CrGe2BiS2I2 (Pc); ML-r²SCAN+rVV10; predicted band-gap energy: 0.57 eV
a-Hf0.38Sr0.26Al0.23Sc0.13O1.56; ML-r²SCAN with HSE06's shift (remark: a learned potential made the glass; this method failed a lab check); predicted Tauc-plot optical bandgap: 5.59 eV
junction between In0.1875Al0.3125Ga0.5Sb and AlGaSb (Al content 12.5%), coherently strained to (001)-oriented InAs; ML-HSE06 + SOC (remark: this method failed a lab check); VBO (first layer relative to the second layer): -0.01 eV
Ba5Sb4 (Cmce), Te(Sb) defect; ML-r²SCAN+rVV10 with HSE06 band edges (remark: further charges may be stable); (+/0) donor level above the valence band: 0.38 eV
Sn2RuPbO8 (R-3), (10-14) surface; ML-r2SCAN; ionization potential (IP): 6.39 eV
AgNiGaF6 (P-31c); ML-r²SCAN+U and HSE06; static dielectric constant: 5.55
TaOCl2 in bilayer form; ML-r²SCAN+rVV10 (remark: this method failed a lab check); interfacial work of separation: 0.227 J/m^2
Ta(110) on SiC(10−10) (4H structure); ML-r²SCAN+rVV10 with HSE06 band edges; n-SBH: 1.42 eV
a-Zr0.62La0.2Hf0.18O1.9; ML-r²SCAN with HSE06's shift (remark: a learned potential made the glass; this method failed a lab check); predicted Tauc-plot optical bandgap: 5.20 eV
a-Se0.6As0.3Si0.1; an ML model of a learned potential; density: 3.85 g/cm^3
Na3Zr2Nb3Cu6S16 (P1), Au(i) defect; an ML model of the study of a defect (r²SCAN, against HSE06's band edges) (remark: further charges may be stable); formation energy of the defect with the Fermi level at mid-gap, under growth conditions that favour it: 0.86 eV
Ba4Ti3O10 (I23); ML-HSE06; predicted band-gap energy: 3.87 eV
TlTaSBr2F2 (C2), V(S) (q = 0) defect, under sulfur-rich conditions; ML-r²SCAN+rVV10; defect formation enthalpy ΔHf: 3.21 eV
Ho2CrFeSeS5 (P2_1); ML-r2SCAN; electronic contribution to the dielectric constant from r2SCAN: 10.1
amorphous Al60Ni34Si6 oxide; ML-r²SCAN with HSE06's shift (remark: a learned potential made the glass; this method failed a lab check); predicted Tauc-plot optical bandgap: 4.63 eV
ScRh3 (110)/Si3Ge (112) [diamond structure (110)] junction; ML-r²SCAN+rVV10 (remark: this method failed a lab check); separation work: 4.59 J/m^2